Machine-learning estimates for possibly hypothetical materials.

ML-r2SCAN+rVV10 with HSE06 band edges predicts that a Pd dopant on a Te site in monoclinic Ag2CdGeTeSe3 (space group Cm) (remark: further charges may be stable) has a (-/0) defect level above the top of the valence band of 0.5 eV.
ML-r2SCAN+rVV10 with HSE06 band edges gives rhombohedral CuRhO2(10-14) with a cubic AgCl(110) overlayer a VBO (AgCl − CuRhO2) of -0.6 eV.
ML-RPBE gives the (110) surface of orthorhombic CoGeN (space group Pmn2_1) a ΔE_H (RPBE) of -0.3 eV.
ML-r2SCAN predicts that the (131) surface of orthorhombic LaNiGe2 (space group Cmcm) has a work function of 3.7 eV.
ML-r2SCAN with HSE06 band edges gives Zr2Cu on 4H-SiC(0001) (remark: this method failed a lab check) an electron barrier height of 1.2 eV.
ML-r2SCAN+rVV10 predicts that double-layer AlTe (remark: this method failed a lab check) has a separation energy per unit area of 0.21 J/m^2.
ML-r2SCAN gives tetragonal Y2NiGa (space group P4/mmm) (remark: without LO-TO splitting) a highest phonon wavenumber at q = 0 (without LO–TO splitting) of 183 cm-1.
ML-r2SCAN gives trigonal Mn4V6Mo3C10 (space group P3m1) a room-temperature resistivity of 80 micro-ohm cm.
ML-r2SCAN+rVV10 predicts that orthorhombic K2NaLuP2 (space group Ibam) has a Tr(κL)/3 of the isotopically pure material at 300 K (BTE, r2SCAN functional) of 2.0 W m⁻¹ K⁻¹.
ML-r2SCAN+rVV10 gives a neutral As vacancy in RuAsSe (space group P21) (As-rich) a formation energy of 3.2 eV.
ML-r2SCAN+rVV10 gives the (010) surface of monoclinic Na2Sn2Te3 (space group C2/c) a specific surface energy of 0.3 J/m^2.
ML-r2SCAN gives CrRh5Pd2 (space group I4/mmm) a heat of formation of 0.0 eV/atom.
ML-r2SCAN predicts that Y3HfC4 (space group C2/m) has a G-modulus of 86 GPa.
ML-r2SCAN predicts that amorphous SiO2/HfO2 with an oxide layer of 50% Ba and 50% Ho (remark: a learned potential made the glass; this method failed a lab check; the HfO2 is largely crystalline) has a threshold voltage shift ΔVth of -0.92 V.
ML-r2SCAN with HSE06's shift predicts that amorphous silicon zirconium gallium oxide (Zr/(Si+Zr+Ga) = 0.35, Ga/(Si+Zr+Ga) = 0.25) (remark: a learned potential made the glass; this method failed a lab check) has a predicted E_Tauc of 5.5 eV.
ML-r2SCAN predicts that the (001) surface of LaSc3Ge8Pd20 (space group Pmma) has a specific surface energy of 1.2 J/m^2.
ML-r2SCAN predicts that the W host with Mn solute at T = 750 K has a segregation free energy at grain boundaries (ΔF_seg) of -0.6 eV.
ML-r2SCAN+rVV10 gives amorphous Si:H (64 at.% H, 1.691 g/cc) (remark: a learned potential made the glass) an E_form of 0.1 eV/atom.
ML-r2SCAN gives amorphous Mg52Al25As23 oxide (remark: a learned potential made the glass) an E_form of -2.7 eV/atom.
ML-r2SCAN gives triclinic Ho4BeGa8Cu2O21 (space group P-1) (remark: without LO-TO splitting) a highest phonon wavenumber at q = 0 (without LO–TO splitting) of 819 cm-1.
ML-r2SCAN predicts that monoclinic DyMoO4F (space group P2_1/c) has a static dielectric constant ε0 of 10.
ML-r2SCAN+rVV10 with HSE06 band edges predicts that orthorhombic FeAs2(010) contacted by hexagonal AuSn(0001) (remark: this method failed a lab check) has an electron barrier height of 0.4 eV.
ML-r2SCAN with HSE06's shift gives amorphous hafnium lanthanum tantalum scandium oxide (La/(Hf+La+Ta+Sc) = 0.21, Ta/(Hf+La+Ta+Sc) = 0.11, Sc/(Hf+La+Ta+Sc) = 0.05) (remark: a learned potential made the glass; this method failed a lab check) a predicted E_Tauc of 5.2 eV.
ML-r2SCAN+rVV10 with HSE06 band edges predicts that monolayer ZrNCl contacted by Pt3Sn(111) (remark: this method failed a lab check) has an electron barrier height of 0.4 eV.